Source of all values: a machine-learned model estimating the named method's output, not calculations or measurements. Some random noise has been added.

Note on a single N atom replacing Ge directly beside Cu on the Ge sublattice in germanium: neutral-pair binding energy with surrogate HSE06 is 1.3 eV.
Going by surrogate r2SCAN, the dopant segregation energy for Na at an interstitial site located at the Si(001)/Ca5Ge3 boundary (remark: an idealized interface) should be -1.4 eV.
Within surrogate r2SCAN+rVV10, the relaxed film-substrate work of separation for a layer of Be(0001) on a substrate of B-ended aluminium diboride-type NbB2(0001) with 5.2e14 S atoms per square centimetre sandwiched between them (remark: this method has passed no lab check, and failed one on pairs that react) comes to about 0.41 J/m2.
We consider an interface between V and Ge(110) containing Se at a site normally held by Ge (remark: an idealized interface), for which the surrogate r2SCAN segregation energy (minimum dopant energy over interface sites minus its energy within the semiconductor) is -2.60 eV.
With exchange and correlation described by surrogate HSE06, the association energy (energy released on pairing, with all species neutral) for the first-neighbour pair formed by Nb on the Zr sublattice and the O vacancy in monoclinic ZrO2 is -0.4 eV.
When α-Al2O3 in which the Al vacancy has captured one Fe atom in an interstitial position is treated with surrogate HSE06, the pair binding strength (energy by which the neutral pair lies below its separate neutral constituents) is 11.1 eV.
[surrogate HSE06] The binding energy (separated minus paired, all defects neutral) for a single O interstitial in the first coordination shell of an interstitial Ta atom in SiGe, ordered as zinc blende (the real alloy is random) is about 0.6 eV.
Method: surrogate HSE06; property: pair dissociation energy (energy needed to split the neutral pair into isolated neutral defects); structure: a single W atom replacing Al as a nearest neighbour of one P atom in place of a host N atom in wurtzite AlN; value: 1.5 eV.
If you need the neutral binding energy (referenced to the two isolated neutral defects, positive if pairing is favoured) for the Au-on-In substitution next to the Re-on-Ga substitution in InGaAs2 (P-4m2), surrogate HSE06 gives about 1.0 eV.
In this work, the bulk-to-interface transfer energy (dopant energy at the best interface site minus that in the semiconductor) for an interstitial Co atom at the interface between amorphous HfO2 and Si3Ge(001) (remark: an idealized interface; a learned potential made the glass) at the surrogate r2SCAN level is -0.66 eV.
Density functional theory with surrogate HSE06 puts the binding energy (neutral pair relative to its separate neutral parts, positive if bound) for the As-on-O substitution immediately neighbouring Al occupying one Zn site in wurtzite ZnO at 0.4 eV.
Estimated segregation energy (dopant energy at the best interface site minus that inside the semiconductor) for one Hf atom in an interstitial position at the boundary between SiGe(001) and a film of amorphous Y2O3 (remark: an idealized interface; a learned potential made the glass) (surrogate r2SCAN): -2.70 eV.
The surrogate HSE06 functional places the pair binding energy (neutral charge states, negative if unbound) for a complex of the Au interstitial and interstitial Nb at nearest-neighbour separation in wurtzite ZnO at 2.2 eV.
Estimated binding energy for a single Pt interstitial next to Zn on the Cd sublattice in CdTe (remark: all defects neutral) (surrogate HSE06): about 0.3 eV.
We report the surrogate HSE06 pair binding energy (energy of the isolated neutral defects minus that of the neutral pair) for an extra Ti atom between lattice sites and interstitial Cl side by side in rutile GeO2 as 3.45 eV.
We consider the vacancy-dopant cluster Si2V in germanium with the Fe interstitial attached, for which the surrogate HSE06 neutral-interstitial binding energy is 4.19 eV.
When substitutional Sb on the O site and the V_O defect in adjacent positions in the bixbyite Sc2O3 lattice is treated with surrogate HSE06, the association energy (energy released on pairing, with all species neutral) is 3.4 eV.
